According to ML-r²SCAN+rVV10 with HSE06 band edges, monolayer InSe on Ag(110) (remark: this method failed a lab check) has a barrier height Φ_Bn of 0.10 eV.

At the ML-r²SCAN+rVV10 with HSE06 band edges level, a NbS2 contact to monolayer ZrS3 (remark: this method failed a lab check) shows a barrier height Φ_Bn of 1.46 eV.

According to ML-r²SCAN+rVV10 with HSE06 band edges, a Pd (110) contact to monolayer MoSe2 (remark: this method failed a lab check) has a barrier height Φ_Bn of 0.97 eV.

At the ML-r²SCAN+rVV10 with HSE06 band edges level, a NiAl (110) contact to monolayer Bi2Se3 (remark: this method failed a lab check) shows a barrier height Φ_Bn of -0.71 eV.

According to ML-r²SCAN+rVV10 with HSE06 band edges, a ZrC (100) contact to monolayer GaS (remark: this method failed a lab check) has a barrier height Φ_Bn of 0.35 eV.

According to ML-r²SCAN+rVV10 with HSE06 band edges, monolayer ZrS3 on NiSi2(110) (remark: this method failed a lab check) has a barrier height Φ_Bn of 0.10 eV.

At the ML-r²SCAN+rVV10 with HSE06 band edges level, a ZrSiS contact to monolayer MoSe2 (remark: this method failed a lab check) shows a barrier height Φ_Bn of 1.06 eV.

According to ML-r²SCAN+rVV10 with HSE06 band edges, an AuIn2 (111) contact to monolayer Bi2Se3 (remark: this method failed a lab check) has a barrier height Φ_Bn of -0.85 eV.

According to ML-r²SCAN+rVV10 with HSE06 band edges, a TaC (100) contact to monolayer GaSe (remark: this method failed a lab check) has a barrier height Φ_Bn of 0.38 eV.

At the ML-r²SCAN+rVV10 with HSE06 band edges level, monolayer arsenene on Pt(111) (remark: this method failed a lab check) shows a barrier height Φ_Bn of 0.91 eV.

According to ML-r²SCAN+rVV10 with HSE06 band edges, a Ca2N contact to monolayer InSe (remark: this method failed a lab check) has a barrier height Φ_Bn of 0.37 eV.

According to ML-r²SCAN+rVV10 with HSE06 band edges, a PdTe2 contact to monolayer PdS2 (remark: this method failed a lab check) has a barrier height Φ_Bn of 0.73 eV.

According to ML-r²SCAN+rVV10 with HSE06 band edges, an In (101) contact to monolayer PtTe2 (remark: this method failed a lab check) has a barrier height Φ_Bn of 0.60 eV.

At the ML-r²SCAN+rVV10 with HSE06 band edges level, monolayer PtSe2 on Ag(111) (remark: this method failed a lab check) shows a barrier height Φ_Bn of 0.73 eV.

At the ML-r²SCAN+rVV10 with HSE06 band edges level, a Ca2N contact to monolayer PdS2 (remark: this method failed a lab check) shows a barrier height Φ_Bn of 0.69 eV.

According to ML-r²SCAN+rVV10 with HSE06 band edges, monolayer arsenene on Bi(0001) (remark: this method failed a lab check) has a barrier height Φ_Bn of 0.52 eV.